Machine-learning estimates, not calculations

| Formula | Space group | System | Method | Migration barrier [eV] |
|---|---|---|---|---|
| germanium | - | V_Ge-mediated Sr_Ge diffusion, doubly positive | estimated r²SCAN | 1.95 |
| tetragonal zirconia | #137 | interstitial Ga (Ga_i) diffusion, singly negative | estimated HSE | 1.23 |
| Cu2O | Pn-3m | K migration by the interstitial mechanism, cuprite, charge +1 | ML-estimated r²SCAN | 0.5 |
| bulk 2H-tungsten disulfide | #194 | interstitial La (La_i) diffusion, triply positive | ML-predicted r²SCAN | 1.5 |
| Si2N2O | Cmc21 | C migration by the vacancy mechanism, orthorhombic, on N's site, paired with a vacancy of N, charge -2 | ML-estimated HSE | 4.46 |
| zircon-type hafnium silicate | #141 | interstitial C (C_i) diffusion, net charge 0 | surrogate r²SCAN | 1.85 |
| gallium arsenide | - | interstitial W (W_i) diffusion, doubly positive | ML-estimated HSE | 1.26 |
| GaP | F-43m | Mo migration by the interstitial mechanism, zinc-blende, charge 0 | surrogate r²SCAN | 1.2 |
| silver | - | V_Ag-mediated Pt_Ag diffusion | ML-r²SCAN | 0.9 |
| hcp titanium | #194 | V_Ti-mediated Cd_Ti diffusion | estimated r²SCAN | 0.76 |
| zinc telluride | - | interstitial P (P_i) diffusion, singly negative | ML-r²SCAN | 0.62 |
| Al2O3 | C2/m | Ta migration by the interstitial mechanism, θ-phase, charge +5 | ML-r²SCAN | 2.27 |
| 3C-silicon carbide | #216 | V_Si-mediated Co_Si diffusion, singly positive | estimated r²SCAN | 5.48 |
| wurtzite beryllium oxide | #186 | interstitial Ge (Ge_i) diffusion, net charge 0 | ML-predicted HSE | 1.09 |
| hexagonal lanthanum oxide | #164 | V_La-mediated C_La diffusion, doubly negative | surrogate r²SCAN | 2.03 |
| C | Fd-3m | Sr migration by the vacancy mechanism, diamond-cubic, on C's site, paired with a vacancy of C, charge +2 | surrogate r²SCAN | 8.55 |
| C54 titanium disilicide | #70 | interstitial F (F_i) diffusion | surrogate r²SCAN | 0.99 |
| gallium antimonide | - | interstitial Mo (Mo_i) diffusion, net charge 0 | ML-HSE | 1.12 |
| β-gallium oxide | #12 | interstitial As (As_i) diffusion, singly negative | estimated HSE | 0.53 |
| polar orthorhombic hafnium oxide | #29 | interstitial N (N_i) diffusion, singly negative | surrogate HSE | 0.98 |
| tetragonal tin monoxide | #129 | interstitial Bi (Bi_i) diffusion, triply positive | ML-predicted r²SCAN | 1.1 |
| rhodium | - | V_Rh-mediated P_Rh diffusion | ML-estimated r²SCAN | 1.25 |
| silicon | - | interstitial C (C_i) diffusion, doubly positive | surrogate r²SCAN | 0.83 |
| rutile germanium dioxide | #136 | interstitial Mo (Mo_i) diffusion, net charge 0 | surrogate r²SCAN | 1.52 |